Values estimated by a neural network for possibly hypothetical materials (not simulated directly).

ML-r2SCAN with HSE06 band edges gives the Bi/c-BN(110) contact (remark: this method failed a lab check) an n-SBH of 2.21 eV.

ML-r2SCANh predicts that CaGeCN3 in C2 (remark: without LO-TO splitting) has a highest optical phonon frequency at Γ of 2180 cm-1.